Estimated by a model fitted to DFT

ML-predicted r2SCAN+rVV10 gives a film of cubic Y₂Ti₂O₇(100) on hexagonal AlN(10-10) an ideal work of separation of 1.61 J/m².
ML-predicted r2SCAN+rVV10 gives a film of TaN(11-20) [P-6m2] on cubic Xe(111) (remark: this method failed a lab check: work of separation) an ideal work of separation of 0.15 J/m².
ML-predicted r2SCAN+rVV10 predicts that a film of tetragonal BaHI(001) on hexagonal MoSe₂(0001) has an ideal work of separation of 0.19 J/m².
ML-predicted r2SCAN+rVV10 gives a film of tetragonal Ta₃B₂(110) on CrB-type TaB(001) an ideal work of separation of 6.14 J/m².
ML-predicted r2SCAN+rVV10 predicts that a film of tetragonal Pt₂Si(100) on orthorhombic YGe(010) has an ideal work of separation of 2.75 J/m².
ML-predicted r2SCAN+rVV10 predicts that Fm-3m Ir(110) on P63/m Nb3S4(10-10) has an ideal work of separation of 2.94 J/m².
ML-predicted r2SCAN+rVV10 predicts that a film of orthorhombic Cu₂SnTe₃(010) on tetragonal Ba₂PbO₄(001) (remark: this method failed a lab check: work of separation) has an ideal work of separation of 0.62 J/m².
ML-predicted r2SCAN+rVV10 gives Sc(0001) on TiSi-ended Ti5Si3(10−11) (Mn5Si3 structure) (remark: this method has passed no lab check, and failed one on pairs that react) an ideal work of separation of 3.15 J/m².